# Machine-learning estimates for real and hypothetical materials

| Crystal | Method | Remark | Density ρ [g/cm3] |
|---|---|---|---|
| a-Te–Ti–O (25 at.% Te, 8.3 at.% Ti and 66.7 at.% O) | ML-r2SCAN+rVV10 | a learned potential made the glass | 5.2 |
| a-Hf–La–O–N (35.1 at.% Hf, 3.1 at.% La, 35.9 at.% O and 26 at.% N) | ML-r2SCAN+rVV10 | a learned potential made the glass | 9.7 |
| amorphous Ir86Co7Al7 oxynitride with 52% N | ML-r2SCAN+rVV10 | a learned potential made the glass | 9.9 |
| a-Al–La–Si–O–N (22.2 at.% Al, 17.1 at.% La, 3.4 at.% Si, 40.1 at.% O and 17.2 at.% N) | ML-r2SCAN+rVV10 | a learned potential made the glass | 4.7 |
| amorphous Nb85Mg15 oxide | ML-r2SCAN+rVV10 | a learned potential made the glass | 4.2 |
| a-Ti–La–Hf–Si–O (25.89 at.% Ti, 4.43 at.% La, 3.07 at.% Hf, 0.68 at.% Si and 65.93 at.% O) | ML-r2SCAN+rVV10 | a learned potential made the glass | 4.8 |
| BaAgGaGe amorphous alloy (atomic ratio Ba:Ag:Ga:Ge = 36:23:15:26) | ML-r2SCAN+rVV10 | a learned potential made the glass | 5.7 |
| amorphous Zr54Au17Sc17Ba12 oxide | ML-r2SCAN+rVV10 | a learned potential made the glass | 5.8 |
| a-SiSbSe (atomic ratio Si:Sb:Se = 26:25:49) | ML-r2SCAN+rVV10 | a learned potential made the glass | 4.1 |
| amorphous Fe₀.₄Co₀.₃₄B₀.₁₄Zr₀.₁₂ | ML-r2SCAN | a learned potential made the glass | 7.7 |
| a-Si–B–Zr–O (23 at.% Si, 5.8 at.% B, 5.5 at.% Zr and 65.7 at.% O) | ML-r2SCAN+rVV10 | a learned potential made the glass | 2.6 |
| MoSi amorphous alloy (atomic ratio Mo:Si = 71:29) | ML-r2SCAN | a learned potential made the glass | 8.4 |
| a-AgTe3 | ML-r2SCAN+rVV10 | a learned potential made the glass | 6.7 |
| amorphous Nb73Ti27 oxide | ML-r2SCAN+rVV10 | a learned potential made the glass | 4.2 |
| amorphous Sb28Se54Te18 | ML-r2SCAN+rVV10 | a learned potential made the glass | 5.3 |
| a-Zr–Y–Ti–Hf–O (19.7 at.% Zr, 6.9 at.% Y, 4.8 at.% Ti, 3.1 at.% Hf and 65.5 at.% O) | ML-r2SCAN+rVV10 | a learned potential made the glass | 5.6 |
| CoFe amorphous alloy (atomic ratio Co:Fe = 79:21) | ML-r2SCAN | a learned potential made the glass | 8.6 |
| amorphous Hf84Al9Ti5Pd2 oxide | ML-r2SCAN+rVV10 | a learned potential made the glass | 8.8 |
| a-Y–Al–O (24.8 at.% Y, 15.2 at.% Al and 60 at.% O) | ML-r2SCAN+rVV10 | a learned potential made the glass | 4.5 |
| CaSi amorphous alloy (atomic ratio Ca:Si = 77:23) | ML-r2SCAN | a learned potential made the glass | 2.0 |
| FeTaB amorphous alloy (atomic ratio Fe:Ta:B = 82:8:10) | ML-r2SCAN | a learned potential made the glass | 8.7 |
| a-B–Hf–O (22.2 at.% B, 14.8 at.% Hf and 63 at.% O) | ML-r2SCAN+rVV10 | a learned potential made the glass | 5.4 |
| a-SbSe (atomic ratio Sb:Se = 3:97) | ML-r2SCAN+rVV10 | a learned potential made the glass | 4.3 |
| amorphous Ge52Sn5Se43 | ML-r2SCAN+rVV10 | a learned potential made the glass | 5.0 |